Rough figures, taken from calculations and perturbed at random

| compound | symmetry | system | method | association energy (Fermi level at the conduction band minimum, positive = bound) [eV] |
|---|---|---|---|---|
| o-hafnium(IV) oxide | Pca21, orthorhombic | complex formed by yttrium at the hafnium position and silicon at the hafnium position (Y(Hf)–Si(Hf)) | approximate DFT-HSE06 | 0.21 |